Neural-network predictions for possibly hypothetical materials (not first-principles results).

With ML-r2SCAN, we obtain for the interchange of one Ga atom and one Co atom in monoclinic Co$_{2}$GaNb in #14 (charge: 0) a formation energy of a pair of neighbouring anti-site defects of 1.3 eV. Calculations on Pt and Zn on each other's sites in ZnPt2AuO6 in Cmmm (charge: 0) with ML-r2SCAN yield a formation energy of a pair of neighbouring anti-site defects of 1.0 eV. Calculations on B and V on each other's sites in V3B4 in Immm (charge: 0) with ML-r2SCAN yield a formation energy of a pair of neighbouring anti-site defects of 7.9 eV. Calculations on the interchange of one Ga atom and one Ge atom in monoclinic Ga$_{4}$GeO$_{8}$ in #12 (charge: 0) with ML-r2SCAN yield a formation energy of a pair of neighbouring anti-site defects of 0.3 eV. Calculations on the interchange of one Ga atom and one Al atom in chalcopyrite Al$_{0.5}$Ga$_{0.5}$P (charge: 0) with ML-r2SCAN yield a formation energy of a pair of neighbouring anti-site defects of 0.0 eV. Calculations on the interchange of one Te atom and one Hf atom in rhombohedral Hf$_{7}$Te$_{6}$ in #166 (charge: 0) with ML-r2SCAN yield a formation energy of a pair of neighbouring anti-site defects of 3.5 eV. Calculations on Al and Ti on each other's sites in Ti3AlC in Pm-3m (charge: 0) with ML-r2SCAN yield a formation energy of a pair of neighbouring anti-site defects of 2.4 eV. With ML-r2SCAN, we obtain for the interchange of one Cu atom and one Ge atom in tetragonal Cu$_{2}$Ge$_{2}$La in #139 (charge: 0) a formation energy of a pair of neighbouring anti-site defects of 1.4 eV. Calculations on the interchange of one Co atom and one Ti atom in hexagonal Al$_{3}$Co$_{8}$TiZr$_{6}$ in #186 (charge: 0) with ML-r2SCAN yield a formation energy of a pair of neighbouring anti-site defects of 1.4 eV. With ML-r2SCAN, we obtain for the interchange of one Al atom and one Au atom in cubic Al$_{4}$Au$_{2}$Co$_{2}$Zn in #225 (charge: 0) a formation energy of a pair of neighbouring anti-site defects of 0.9 eV. With ML-r2SCAN, we obtain for the interchange of one Hf atom and one As atom in monoclinic As$_{2}$HfO$_{28}$Sb$_{6}$Sn$_{3}$ in #14 (charge: 0) a formation energy of a pair of neighbouring anti-site defects of 0.5 eV. Calculations on the interchange of one Sc atom and one In atom in triclinic In$_{2}$Sc$_{13}$ in #2 (charge: 0) with ML-r2SCAN yield a formation energy of a pair of neighbouring anti-site defects of 0.7 eV. With ML-r2SCAN+rVV10, we obtain for the interchange of one Ga atom and one Pd atom in rhombohedral Ca$_{2}$GaPd in #160 (charge: 0) a formation energy of a pair of neighbouring anti-site defects of 0.3 eV. Calculations on the interchange of one Fe atom and one Si atom in monoclinic Fe$_{10}$Si in #12 (charge: 0) with ML-r2SCAN yield a formation energy of a pair of neighbouring anti-site defects of -0.1 eV. With ML-r2SCAN, we obtain for the interchange of one Al atom and one B atom in orthorhombic Al$_{2}$B$_{2}$Ir$_{3}$ in #65 (charge: 0) a formation energy of a pair of neighbouring anti-site defects of 1.6 eV. With ML-r2SCAN, we obtain for the interchange of one Bi atom and one Zr atom in monoclinic Bi$_{2}$O$_{11}$Zr$_{4}$ in #12 (charge: 0) a formation energy of a pair of neighbouring anti-site defects of 1.8 eV. Calculations on the interchange of one Ag atom and one Zn atom in trigonal AgZn in #164 (charge: 0) with ML-r2SCAN yield a formation energy of a pair of neighbouring anti-site defects of 0.1 eV. Calculations on the interchange of one Pb atom and one Zr atom in tetragonal PbZr in #129 (charge: 0) with ML-r2SCAN+rVV10 yield a formation energy of a pair of neighbouring anti-site defects of 2.2 eV. With ML-r2SCAN, we obtain for Hf and As on each other's sites in Hf6C5As2 in R-3m (charge: 0) a formation energy of a pair of neighbouring anti-site defects of 5.9 eV. Calculations on the interchange of one Ir atom and one Au atom in hexagonal AuIr$_{3}$ in #194 (charge: 0) with ML-r2SCAN yield a formation energy of a pair of neighbouring anti-site defects of 0.0 eV. Calculations on the interchange of one Ag atom and one In atom in tetragonal AIS (AgInS$_{2}$) in #122 (charge: 0) with ML-r2SCAN+rVV10 yield a formation energy of a pair of neighbouring anti-site defects of 1.2 eV. Calculations on the interchange of one Pt atom and one Cu atom in trigonal Al$_{4}$CuPt$_{2}$ in #163 (charge: 0) with ML-r2SCAN yield a formation energy of a pair of neighbouring anti-site defects of 0.6 eV. With ML-r2SCAN, we obtain for the interchange of one Mg atom and one Y atom in tetragonal CuMgY$_{2}$ in #123 (charge: 0) a formation energy of a pair of neighbouring anti-site defects of 0.9 eV. With ML-r2SCAN+U, we obtain for the interchange of one Bi atom and one Fe atom in rhombohedral BFO (BiFeO$_{3}$) in #161 (charge: 0) a formation energy of a pair of neighbouring anti-site defects of 2.8 eV.